Output of a DFT surrogate (not first-principles results):

We ran ML-r2SCAN shifted to the HSE06 gap on monoclinic CaO$_{8}$P$_{2}$Ti in C2/c, no. 15 and found that its refractive index at 589 nm is 1.85. We ran ML-r2SCAN+rVV10 shifted to the HSE06 gap on orthorhombic Tl$_{2}$SrMnCl$_{6}$ (thallium strontium manganese chloride) in Pmc2$_{1}$, no. 26 and found that its refractive index at 589 nm is 1.93. When monoclinic C$_{11}$H$_{14}$N$_{2}$O in C2/c, no. 15 is calculated with ML-r2SCAN+rVV10 shifted to the HSE06 gap, the refractive index at 589 nm is 1.75. When Ca3CuPtO6 in C2/c is calculated with ML-r2SCAN shifted to the HSE06 gap, the refractive index at 589 nm is 2.15. We ran ML-r2SCAN+rVV10 shifted to the HSE06 gap on monoclinic K$_{2}$La$_{2}$NpS$_{6}$ (potassium lanthanum neptunium sulfide) in C2/m, no. 12 and found that its refractive index at 589 nm is 2.16. When triclinic C$_{7}$H$_{9}$As$_{3}$O$_{2}$ in P-1, no. 2 is calculated with ML-r2SCAN+rVV10 shifted to the HSE06 gap, the refractive index at 589 nm is 1.94. When Te3H8SeO8 in C2/m is calculated with ML-r2SCAN+rVV10 shifted to the HSE06 gap, the refractive index at 589 nm is 1.93. We ran ML-r2SCAN shifted to the HSE06 gap on triclinic NpO$_{10}$P$_{2}$Sr$_{2}$ in P1, no. 1 and found that its refractive index at 589 nm is 1.76. When orthorhombic H$_{2}$INa in Cmcm, no. 63 is calculated with ML-r2SCAN+rVV10 shifted to the HSE06 gap, the refractive index at 589 nm is 1.73. We ran ML-r2SCAN shifted to the HSE06 gap on cubic Ba$_{3}$Ga$_{2}$Ge$_{3}$O$_{12}$ in Ia-3d, no. 230 and found that its refractive index at 589 nm is 1.89. When P7H3Cl2AsO4 in P-1 is calculated with ML-r2SCAN+rVV10 shifted to the HSE06 gap, the refractive index at 589 nm is 2.14. When orthorhombic Cu$_{6}$La$_{2}$O$_{13}$Ra$_{2}$Sr$_{2}$ in Fmm2, no. 42 is calculated with ML-r2SCAN shifted to the HSE06 gap, the refractive index at 589 nm is 2.71.